Properties predicted by machine learning for real and hypothetical materials (not simulated directly)

Na2Se (111)/PbS (100) / ML-r²SCAN+rVV10 with HSE06 band edges / hole barrier from Na2Se into PbS: -1.13 eV
LaSeF (10-14)/Sr3As4 (110) / ML-r²SCAN+rVV10 with HSE06 band edges / hole barrier from LaSeF into Sr3As4: -1.44 eV